Values estimated by a neural network.

Compound, Space group, Functional, Vacuum work function [eV]
trigonal Ru3P2(0001) slab, P-3m1, ML-DFT (r2SCAN), 4.78